Q: What does ML-r²SCAN+rVV10 shifted to the HSE06 gap give for trigonal YLaGeBr$_{2}$ in P3m1?
A: The refractive index at 589 nm is 2.50.